# ML estimates (not first-principles results)

Calculations on a (023)-oriented Y2Ca3Ti3Ru8 surface (P2/m, no. 10) with an ML model of the study of adsorption in HSE06+D4 (starting from r2SCAN's structures) yield an adsorption energy of oxygen from HSE06 with the D4 dispersion correction of -2.16 eV. Calculations on V5FeNi4Te2Pd12 (P4/nmm, no. 129) with ML-r²SCAN yield a bulk modulus B of 140 GPa. Calculations on CuAu(101) deposited on hafnium oxide (210) (polar orthorhombic hafnia structure) with ML-r2SCAN+rVV10 (remark: this method failed a lab check) yield a work of separation W_sep of 1.07 J m-2. Calculations on SrMnGeO5 (P42/nmc, no. 137) with ML-r2SCAN+U yield an estimated E_gap of 1.32 eV. With ML-r2SCAN with HSE06 band edges, we obtain for NbRh3 on α-Ga2O3(0001) (remark: this method failed a lab check) an n-SBH of 0.90 eV. With ML-r²SCAN, we obtain for AcZn12Co4P (P4/nmm) a ρ(300 K) of 47 micro-ohm cm. With ML-r2SCAN+rVV10, we obtain for the antimony(0001)/indium monoselenide monolayer junction an unrelaxed W_sep of 0.23 J m-2. Calculations on MnPbZr2O6 (Pmc21, no. 26) with ML-r2SCANh yield an electronic dielectric constant of 5.05. Calculations on a nitrogen-on-tellurium substitution (NTe) in HgCd2Te3 (Cmc21, no. 36) with ML-r2SCAN+rVV10 with HSE06 band edges (remark: further charges may be stable) yield a (-/0) thermodynamic transition level above the valence band edge of 0.02 eV. With ML-r²SCAN, we obtain for the TcCa/a-Al2O3 interface (remark: a learned potential made the glass; this method failed a lab check) an effective work function (EWF) of 3.29 eV. With ML-r2SCAN+rVV10 with HSE06 band edges, we obtain for yttrium oxyfluoride (0001) (R-3m)/zinc telluride (110) (F-43m) a VBM of YOF relative to ZnTe of -2.77 eV. With an ML model of a dielectric-dependent hybrid + spin-orbit coupling, we obtain for the junction between Pb0.5Ba0.5HfO3 and lanthanum scandate on a (001) BaSn0.5Ge0.5O3 substrate (remark: this method failed a lab check) a CBM of LaScO3 relative to Ba0.5Pb0.5HfO3 of 1.65 eV. Calculations on BaAg2GeSe4 (P-1, no. 2) with ML-HSE yield an electronic dielectric constant of 6.57. With ML-TASK, we obtain for ordered Ba0.125Sr0.375Ca0.5S (Immm, no. 71) an estimated E_gap of 3.72 eV. With ML-r2SCAN+rVV10, we obtain for C12H24B2F8LuNa5O21 (R32, no. 155) an estimated E_gap of 5.71 eV. With ML-HSE, we obtain for amorphous Ge26Ga14Si51Te9 (remark: a learned potential made the glass) an estimated E_gap (excl. tail states) of 1.79 eV. Calculations on β-In0.5Ga1.5O3/β-Al1.5Ga0.5O3 on β-Al0.25Ga1.75O3(010) with an ML model of a dielectric-dependent hybrid + spin-orbit coupling (remark: this method failed a lab check) yield a CBM of β-Al1.5Ga0.5O3 relative to β-In0.5Ga1.5O3 of 2.01 eV. Calculations on an arsenic vacancy (VAs) in MgIn4As4Te (R3m, no. 160) with ML-r2SCAN+rVV10 with HSE06 band edges (remark: further charges may be stable) yield a (0/+) thermodynamic transition level above the valence band edge of 0.59 eV. Calculations on lead(111) deposited on yttrium orthoaluminate (100) (orthorhombic perovskite type) with ML-r2SCAN+rVV10 (remark: this method failed a lab check) yield a work of separation W_sep of 0.59 J m-2. Calculations on NaSc3S5 (C2/m, no. 12) with ML-DD-RSH-CAM with spin-orbit coupling yield an estimated E_gap of 2.58 eV. With ML-r²SCAN, we obtain for a dicobalt silicide/silicon(111) Schottky junction, with F segregated at the interface an areal energy density of the interface of -0.58 J m-2. Calculations on a-SiO2/a-HfO2 (oxide layer: 75% Gd + 25% B) with ML-r²SCAN (remark: a learned potential made the glass; this method failed a lab check; the HfO2 is largely crystalline) yield a ΔVt of -0.365 V. With ML-r²SCAN, we obtain for amorphous SiO2/HfO2 with a dipole layer of Ac oxide (remark: a learned potential made the glass; this method failed a lab check; the HfO2 is largely crystalline) a ΔVt of -0.599 V. Calculations on K2RbNbTeS3 (P-1, no. 2) with ML-r2SCAN+rVV10 yield an enthalpy of formation of -1.33 eV/atom.